Rough figures, taken from calculations and perturbed at random.

Using approximate HSE06, we find that the migration energy along [0 0 1] for diffusion of interstitial zirconium in trigonal GeO2 (germanium(IV) oxide) (P3121, No. 152, α-quartz, 2+ charge state) (remark: At the highest saddle the closed shell isn't the lowest electronic state) is about 2.91 eV.
As for Mn migration by the interstitial mechanism in InGaZnO4 (P2/m, ordered crystalline, charge +3, unpaired electrons: 4) (remark: In r2SCAN a form with the displaced host atom further from the guest, or the host further rearranged, lies up to 0.1 eV below the lowest compact form), the migration energy along [0 1 0] with approximate r2SCAN comes out at 1.56 eV.
Within the approximate HSE06 approximation, the complex binding energy (neutral defects, energy released on pairing) for a boron–tellurium defect pair (B_{Ga}–Te_{As}) in GaAs (gallium monoarsenide) takes the value about 0.45 eV.
Density functional theory with approximate r2SCAN+rVV10 with HSE06 band edges puts the valence band offset E_v(film) − E_v(substrate) for tetragonal HgCdTe2(001) [zincblende (100)]/MoSi2-type OsAl2(001) at about -0.21 eV.
Within the approximate HSE06 approximation, the complex binding energy (neutral defects, energy released on pairing) for a fluorine–titanium defect pair (F_{C}–Ti_{Si}) in 4H-carborundum takes the value 1.4 eV.
If approximate HSE06 is used for F on O's site next to Mg on Al's site in α-Al2O3 (R-3c), the resulting complex binding energy (neutral defects, energy released on pairing) is about 7.72 eV.
In the approximate HSE06 description of migration of the Sb_{Si}–Va_{Si} pair in Si (elemental silicon) (1+ charge state), the 3D migration barrier is about 1.36 eV.
Result for Al replacing Ge or Si at the interface between Si0.75Ge0.25 and the Si(001) substrate (1.69×10¹⁴ cm⁻²) (remark: the alloy is an ordered stand-in), approximate r2SCAN level, energy with respect to the main interfacial site when replacing Si in the first atomic layer of silicon: about 0.2 eV.
The approximate HSE06 value of the metastable (-1/-2) defect level above the top of the valence band for As on Si's site next to C on O's site in α-quartz SiO2 (P3221) (remark: As_Si–C_O can rearrange into a lower defect) is about 7.6 eV.
For N on O's site in hexagonal La2O3 (P-3m1), the approximate HSE06 (0/-1) defect level above the top of the valence band is about 2.42 eV.
Here the migration barrier ΔE_m in all three dimensions (upper limit) for diffusion of interstitial chromium in trigonal SiO2 (silicon(IV) oxide) (P3221, No. 154, α-quartz, neutral charge state, unpaired electrons: 4) is given by approximate r2SCAN as 1.15 eV.
Based on approximate r2SCAN, the partition energy in Si0.5Ge0.5 relative to Si for the Br interstitial at the interface between Si0.5Ge0.5 and the Si(111) substrate (1.95×10¹⁴ cm⁻²) (remark: another sort of site lies lower; the alloy is an ordered stand-in) is estimated at about -0.4 eV.
Estimated complex binding energy ((N_{P}–Va_{P})^{+3} from N_{P}^{0} + Va_{P}^{+3}, energy released on pairing) for N on P's site next to a vacancy of P in zinc-blende GaP (F-43m) (remark: N_P–v_P can rearrange into a lower defect; v_P can rearrange into a lower defect) (approximate HSE06): about -0.16 eV.
The approximate HSE06 data give the (+5/+3) defect level below the bottom of the conduction band for a carbon–hydrogen defect pair (C_{O}–H_{i}) in sapphire (aluminum(III) oxide) (remark: C_O–H_i(+5) may not be converged; the host may rearrange around C_O–H_i(+5)) as about 7.1 eV.
For reference, the approximate HSE06 complex binding energy (neutral defects, energy released on pairing) for a magnesium–magnesium defect pair (Mg_{Ga}–Mg_{Ga}) in GaAs (gallium monoarsenide) is about 0.2 eV.
The short answer is that the approximate r2SCAN unrelaxed work of adhesion for a crystalline W3Ir/a-HfO2 gate stack, with 7 O/nm² at the interface (remark: a learned potential made the glass) is 1.86 J m⁻².
Based on approximate r2SCAN, the activation energy of diffusion for migration of the Sn_{Ir}–Va_{Ir} pair in Ir (iridium) is estimated at 4.37 eV.
